{"compound": "In2Te2S", "space_group": "Fddd, #70", "method": "ML-r2SCAN+rVV10", "predicted energy band gap [eV]": 1.1}